| Compound | Symmetry | Method | Electron band mass [m₀] |
|---|---|---|---|
| ZnB4S7 | No. 5 | ML-r2SCAN, without spin-orbit coupling, over all directions | 0.50 |
| potassium silver titanium bromide KAgTiBr6 | No. 139 | ML-r2SCAN+rVV10 | 2.9 |
| Cd2K12I7Br3Cl12 | No. 2 | ML-r2SCAN+rVV10 | 3.3 |
| Cs4SeF2 | Cmcm | ML-r2SCAN+rVV10 | 0.41 |
| Bi12Ti9Mg2H4O40 | No. 5 | ML-r2SCAN | 2.64 |
| zinc cadmium indium oxide ZnCd2In2O6 | No. 156 | ML-r2SCAN+rVV10 | 0.174 |
| Ge3BeVS7 | No. 173 | ML-r2SCAN | 2.9 |
| La2SF4 | No. 136 | ML-r2SCAN | 3.5 |
| AuAsS | No. 29 | ML-r2SCAN+rVV10, without spin-orbit coupling, over all directions | 0.35 |
| PbHf2Gd2LiKO9 | No. 2 | ML-r2SCAN | 1.76 |
| BiBr2F | No. 194 | ML-r2SCAN+rVV10 | 0.46 |
| NdTlGe2S7 | No. 14 | ML-r2SCAN+rVV10 | 1.31 |
| silver thiocyanate (AgSCN) | No. 15 | ML-r2SCAN | 0.96 |
| InTlGe3TeP2Se8 | No. 143 | ML-r2SCAN+rVV10 | 0.61 |
| Bi2LaSbO7 | No. 74 | ML-r2SCAN | 0.70 |
| sodium cadmium oxide Na2CdO2 | No. 14 | ML-r2SCAN | 0.31 |
| potassium magnesium fluoride (KMgF3) | No. 221 | ML-r2SCAN | 0.53 |
| BiAuO2 | P212121 | ML-r2SCAN | 0.67 |
| SiO5Te | No. 62 | ML-r2SCAN | 0.56 |
| KBrCl4 | No. 140 | ML-r2SCAN+rVV10 | 1.18 |
| sodium hydrazinidoborane (NaBN2H6) | No. 14 | ML-r2SCAN | 1.01 |
| potassium scandium tungstate (KScW2O8) | No. 62 | ML-r2SCAN | 3.1 |
| SrMgAsO4F | No. 15 | ML-r2SCAN | 0.47 |
| Sn3B3O7F | No. 33 | ML-r2SCAN | 1.52 |